A fitted model's guesses.

At the ML-r2SCAN with HSE06 band edges level, a film of NiBi₂ on Ge(110) (remark: this method failed a lab check) shows a ΦBn of 0.62 eV.
At the ML-r2SCAN+rVV10 level, amorphous Fe96Al4 oxynitride with 43% N (remark: a learned potential made the glass) shows an E-modulus of 117 GPa.
At the ML-r2SCAN meta-GGA level, Sr2Mg2In3GaPd6 (Cmmm) shows a bulk modulus K of 78 GPa.
At the ML-r2SCAN meta-GGA level, the (10-10) surface of ZrMnNi4 (P63mc) shows a work function of 4.10 eV.